Estimated by a model fitted to DFT

{"formula": "4H-SiC", "sg": "P6₃mc", "case": "magnesium-gallium pair (Mg_{C}–Ga_{Si})", "xc": "ML-predicted HSE06", "remark": "shallow levels aren't counted", "transition level above valence band (0/-1) [eV]": 1.63}
{"formula": "ZnTe", "case": "tantalum-carbon pair (Ta_{Zn}–C_{Zn})", "xc": "ML-HSE06", "remark": "shallow levels aren't counted", "transition level below conduction band (+1/-1) [eV]": 0.68}
{"formula": "GaN", "case": "lithium-beryllium pair (Liᵢ–Beᵢ)", "xc": "ML-predicted HSE06", "binding energy (positive if they attract) (Be_i(+2) + Li_i(+1) → Be_i–Li_i(+3)) [eV]": -0.76}
{"formula": "ferroelectric orthorhombic HfO₂", "case": "magnesium-lithium pair (Mg_{Hf}–Li_{Hf})", "xc": "estimated HSE06", "binding energy (positive if they attract) (Li_Hf(0) + Mg_Hf(0) → Li_Hf–Mg_Hf(0)) [eV]": 1.54}
{"formula": "theta-Al₂O₃", "case": "iron-arsenic pair (Feᵢ–As_{Al})", "xc": "estimated HSE06", "binding energy (positive if they attract) (As_Al(+1) + Fe_i(+1) → As_Al–Fe_i(+2)) [eV]": -0.05}
{"formula": "monoclinic Ga₂O₃", "case": "vacancy-strontium pair (V_{Ga}–Sr_{Ga})", "xc": "ML-predicted HSE06", "binding energy (positive if they attract) (Sr_Ga(0) + v_Ga(+1) → Sr_Ga–v_Ga(+1)) [eV]": 1.93}
{"formula": "GaAs", "case": "phosphorus-gallium pair (P_{Ga}–Ga_{As})", "xc": "surrogate HSE06", "binding energy (positive if they attract) (between neutral defects) [eV]": 2.77}
{"formula": "Cu2O", "sg": "Pn-3m", "case": "Al migration by the interstitial mechanism, cuprite, charge +1", "xc": "ML-r2SCAN", "migration barrier [eV]": 0.82}
{"formula": "α-quartz SiO₂", "sg": "P3₂21", "case": "beryllium-vacancy pair (Beᵢ–V_{Si})", "xc": "ML-estimated HSE06", "binding energy (positive if they attract) (v_Si(0) + Be_i(+2) → v_Si–Be_i(+2)) [eV]": 1.32}
{"formula": "ZnSe", "case": "nickel-titanium pair (Niᵢ–Ti_{Zn})", "xc": "ML-predicted HSE06", "binding energy (positive if they attract) (Ti_Zn(+1) + Ni_i(+1) → Ti_Zn–Ni_i(+2)) [eV]": 0.08}
{"formula": "alpha-quartz GeO2", "sg": "P3121", "case": "Ba on Ge's site next to S on O's site", "xc": "estimated HSE06", "binding energy (positive if they attract) (Ba_Ge(-1) + S_O(0) → Ba_Ge–S_O(-1)) [eV]": 1.79}
{"formula": "ordered Hf₀.₅Zr₀.₅O₂", "sg": "Pc", "case": "chromium-yttrium pair (Crᵢ–Y_{Hf}), alloy with ordered site occupancy", "xc": "surrogate HSE06", "remark": "shallow levels aren't counted", "transition level above valence band (+2/+1) [eV]": 2.28}
{"formula": "CdTe", "sg": "F-43m", "case": "I migration by the interstitial mechanism, zinc-blende, charge +1", "xc": "ML-predicted r2SCAN", "migration barrier [eV]": 0.68}
{"formula": "ZrSiO₄", "sg": "I4₁/amd", "case": "yttrium-niobium pair (Y_{Zr}–Nb_{Zr})", "xc": "ML-estimated HSE06", "binding energy (positive if they attract) (Fermi level at mid-gap) [eV]": 0.34}
{"formula": "GaP", "case": "chlorine-vacancy pair (Clᵢ–V_{P})", "xc": "ML-HSE06", "binding energy (positive if they attract) (v_P(-1) + Cl_i(0) → v_P–Cl_i(-1)) [eV]": 1.96}
{"formula": "Si", "case": "complex of vanadium in an interstitial position and magnesium on a lattice site", "xc": "surrogate HSE06", "binding energy (positive if they attract) (Mg_Si(-2) + vanadium_i(+1) → Mg_Si–vanadium_i(-1)) [eV]": 1.47}
{"formula": "bixbyite Sc₂O₃", "case": "vacancy-beryllium pair (V_{Sc}–Be_{Sc})", "xc": "ML-predicted HSE06", "remark": "shallow levels aren't counted", "transition level above valence band (0/-1) [eV]": 1.6}
{"formula": "AlN", "case": "phosphorus-arsenic pair (P_{Al}–As_{N})", "xc": "ML-HSE06", "remark": "shallow levels aren't counted", "transition level above valence band (+2/0) [eV]": 3.73}
{"formula": "InGaZnO₄", "sg": "P2/m", "case": "vacancy-arsenic pair (V_{Ga}–As_{Zn}), alloy with ordered site occupancy", "xc": "ML-HSE06", "binding energy (positive if they attract) (As_Zn(+3) + v_Ga(-3) → As_Zn–v_Ga(0)) [eV]": 3.43}
{"formula": "BeO", "sg": "P63mc", "case": "Br migration by the vacancy mechanism, wurtzite, on O's site, paired with a vacancy of O, charge -1", "xc": "ML-r2SCAN", "migration barrier [eV]": 5.54}
{"formula": "bixbyite Y₂O₃", "case": "carbon-antimony pair (Cᵢ–Sb_{Y})", "xc": "estimated HSE06", "remark": "shallow levels aren't counted", "transition level above valence band (-2/-4) [eV]": 5.43}
{"formula": "hexagonal BN", "case": "chlorine-gallium pair (Clᵢ–Ga_{N})", "xc": "ML-estimated HSE06", "remark": "shallow levels aren't counted", "transition level below conduction band (+2/+1) [eV]": 4.71}
{"formula": "tetragonal SrTiO₃", "sg": "I4/mcm", "case": "cadmium-barium pair (Cd_{Sr}–Ba_{Ti})", "xc": "estimated HSE06", "binding energy (positive if they attract) (Ba_Ti(0) + Cd_Sr(0) → Ba_Ti–Cd_Sr(0)) [eV]": 0.57}
{"formula": "MgO", "case": "beryllium-chlorine pair (Beᵢ–Cl_{O})", "xc": "ML-estimated HSE06", "binding energy (positive if they attract) (Cl_O(+1) + Be_i(+2) → Cl_O–Be_i(+3)) [eV]": -0.78}